Estimated by a model fitted to DFT

Task: estimate the surrogate HSE06 result for the Be_Hf-Ti_Hf complex in monoclinic HfO2 (remark: shallow levels aren't counted).
Answer: ε(+2/+1) referenced to the valence band edge 0.31 eV

Task: estimate the surrogate HSE06 result for C in place of one O atom next to a Si vacancy in α-quartz SiO2 (remark: shallow levels aren't counted).
Answer: energy of the +2/+1 transition above the valence band top 3.52 eV

Q: What does ML-predicted HSE06 give for C in place of one Al atom next to a Li atom occupying an Al site in 2H-AlN (remark: shallow levels aren't counted)?
A: The (+2/+1) level measured from the valence band maximum is 0.27 eV.

Q: What does ML-HSE06 give for a nearest-neighbor pair of interstitial K and Al on the Zr site in monoclinic ZrO2 in P21/c (remark: shallow levels aren't counted)?
A: The E(+1/0) − E_VBM is 0.68 eV.

Q: What does estimated HSE06 give for an interstitial Mn atom in the first coordination shell of Al on the Si sublattice in beta-Si3N4 (remark: shallow levels aren't counted)?
A: The (0/-1) level measured from the valence band maximum is 3.78 eV.

Q: What does ML-HSE06 give for Nb on Ti's site next to Ta on Ti's site in rutile TiO2 (remark: shallow levels aren't counted)?
A: The ε(+1/0) above the valence band maximum is 3.15 eV.

Q: What does ML-HSE06 give for one Li atom in an interstitial position immediately neighbouring substitutional Br on the O site in α-Al2O3 in R-3c (remark: shallow levels aren't counted)?
A: The thermodynamic 0/-2 level above the valence band is 7.94 eV.

Q: What does ML-estimated HSE06 give for Ga substituting for B and one Ba atom in place of a host B atom side by side in h-BN (remark: shallow levels aren't counted)?
A: The ε(-1/-2) above the valence band maximum is 5.55 eV.